# Output of a DFT surrogate for known or invented materials

Compound  Theory  Remark  Electron barrier [eV]
monolayer Bi2Te3 on Ta(110)  ML-r2SCAN+rVV10 with HSE06 band edges  this method failed a lab check  -0.5
monolayer PbI2 in contact with TaN(100)  ML-r2SCAN+rVV10 with HSE06 band edges  this method failed a lab check  0.5
monolayer arsenene in contact with Tl(10-10)  ML-r2SCAN+rVV10 with HSE06 band edges  this method failed a lab check  0.5
monolayer α-In2Se3 (tetrahedral In down) in contact with Cd(0001)  ML-r2SCAN+rVV10 with HSE06 band edges  this method failed a lab check  0.1
monolayer MoSe2 in contact with ZrC(100)  ML-r2SCAN+rVV10 with HSE06 band edges  this method failed a lab check  0.3
monolayer PbI2 in contact with Ni(100)  ML-r2SCAN+rVV10 with HSE06 band edges  this method failed a lab check  1.0
monolayer WSi2N4 in contact with As(01-12)  ML-r2SCAN+rVV10 with HSE06 band edges  this method failed a lab check  1.4
monolayer Bi2Te3 in contact with ZrTe2  ML-r2SCAN+rVV10 with HSE06 band edges  this method failed a lab check  -0.1
monolayer BiOCl in contact with TiSe2  ML-r2SCAN+rVV10 with HSE06 band edges  this method failed a lab check  0.8
monolayer phosphorene in contact with Pt3Sn(111)  ML-r2SCAN+rVV10 with HSE06 band edges  this method failed a lab check  0.4
monolayer ZrNCl in contact with AuIn2(111)  ML-r2SCAN+rVV10 with HSE06 band edges  this method failed a lab check  0.2
monolayer GeS on VSe2  ML-r2SCAN+rVV10 with HSE06 band edges  this method failed a lab check  1.9
monolayer TiS3 in contact with Hf(0001)  ML-r2SCAN+rVV10 with HSE06 band edges  this method failed a lab check  0.0
monolayer SnS2 in contact with As(01-12)  ML-r2SCAN+rVV10 with HSE06 band edges  this method failed a lab check  0.2
monolayer ZrSe2 in contact with Ta2Se  ML-r2SCAN+rVV10 with HSE06 band edges  this method failed a lab check  0.2
monolayer h-BN in contact with Ag(100)  ML-r2SCAN+rVV10 with HSE06 band edges  this method failed a lab check  2.5